Pt3Sn(111) on LiTaO3(10−10) (lithium niobate structure) by ML-r2SCAN+rVV10 (remark: this method failed a lab check) → work of separation 1.02 J/m2
Rh2ZrS5 (R-3c) by ML-r2SCAN+rVV10 → estimated energy gap 0.56 eV
Zr2Ni on AlP(110) by ML-r2SCAN → interfacial energy -0.20 J/m2
AgMg(110)/V2C(111) by ML-r2SCAN+rVV10 (remark: this method failed a lab check) → work of separation 2.34 J/m2
BaTe4O9 (C2/c, no. 15), N(O), in the growth that favours it most by ML-r2SCAN with HSE06 band edges (remark: further charges may be stable) → formation energy ΔEf with the Fermi level at the center of the bandgap 2.93 eV
PbTi3S7 (P21/m) by ML-r2SCAN → static dielectric constant 65.2
(010)-oriented Sr(H2SO4)2(HSO4)2 surface (P-1, no. 2), from the bulk band edges by ML-HSE06 → ionization energy 9.52 eV
amorphous Hf20.1B15.8O64 by ML-r2SCAN+rVV10 (remark: a learned potential made the glass) → formation energy per atom -3.26 eV atom⁻¹
amorphous SnGeSe (atomic ratio Sn:Ge:Se = 6:34:60) by ML-r2SCAN+rVV10 (remark: a learned potential made the glass) → gravimetric density 4.58 g cm⁻³
gadolinium tin iodide Gd2SnI2 (P-3m1, no. 164) by ML-r2SCAN+rVV10 → hole effective mass mp* 0.96 m₀
La3RuON4 (I4/mcm, no. 140) by ML-r2SCAN → incompressibility 145 GPa
Zr2WPt intermetallic (P4/mmm, no. 123), (102) slab by ML-r2SCAN → surface formation energy 2.08 J/m2
largely disordered Al3Lu on amorphous ZrO2 with 2 O/nm² between them by ML-r2SCAN (remark: a learned potential made the glass) → work of separation W_sep without relaxation 3.39 J/m2
K4Hg2PoTe (R-3m, no. 166) by ML-r2SCAN+rVV10 → shear modulus G 9.8 GPa
rubidium calcium neptunium oxide Rb3CaNp2O9 (P-3m1, no. 164) by ML-r2SCAN → incompressibility 94 GPa
GeNp4O12 (P-1, no. 2), temperature: 300 by ML-r2SCAN+rVV10 → lattice contribution to the thermal conductivity at room temperature (directional average, single isotope per element, r2SCAN + BTE) 3.7 W/m·K
amorphous As85Y15 oxide by ML-r2SCAN (remark: a learned potential made the glass) → estimated energy gap including band tails 3.39 eV
C15H16N2OS (P21, no. 4) by ML-HSE06 → estimated energy gap 4.03 eV
Ba5Ga6 intermetallic (P63/mcm, no. 193), (10-10) slab by ML-r2SCAN → Ead of Cl using r²SCAN -2.91 eV
Li6V2Ge3S12 (P-6m2, no. 187), Al(Ge), in the growth that favours it most by ML-r2SCAN with HSE06 band edges (remark: further charges may be stable) → formation energy ΔEf with the Fermi level at the center of the bandgap 0.50 eV
silver sulfide Ag2S3 (Fdd2, no. 43) by ML-HSE06 → high-frequency dielectric constant 5.90
PbHf(PO4)2 (C2/m, no. 12) by ML-r2SCAN → hole effective mass mp* 2.97 m₀
Si16H24MgP2O8 (P-1) by ML-r2SCAN+rVV10 → effective mass of electrons 3.2 m₀
tungsten monoboride (WB) (P-6m2, no. 187), interstitial boron (B(i)) diffusion, path: the easiest by ML-r2SCAN on a learned potential's paths → diffusion barrier 0.77 eV